# Learned estimates of DFT results for materials that may not exist

According to ML-r²SCAN+rVV10 and r²SCAN, CsPbAsSe₃ (space group P2₁3) has a maximum effective transverse piezoelectric coefficient e_31,f of 0.135 C/m2.
At the ML-r2SCAN level, Ag₅BiSe (space group P4/mmm) shows a transverse wave speed c_T of 1.31 km s⁻¹.
According to ML-r2SCAN, Hf4ScAu (space group P4/mmm) has an imaginary part of the dielectric constant due to interband transitions at 0.5 eV of 59.
At the ML-HSE06 level, RaCr2O4 (space group Pmmn) shows a saturation magnetization of 0.000 T.
According to ML-r2SCAN, V₂Fe₄Si₃C₃ (space group C2/c) has a Fermi-surface rms average of v_F of 1.82 ×10⁵ m/s.
According to ML-r2SCAN, Ti₅HfN₆ (space group P6/mmm) has a Young's modulus of elasticity of 480 GPa.
According to ML-r2SCAN, TbFe2As2 (space group I4/mmm) has a Young's modulus of elasticity of 101 GPa.
According to ML-r2SCAN, Sc₃MgAg₄ (space group R-3m) has an imaginary part of the dielectric constant due to interband transitions at 1.25 eV of 10.5.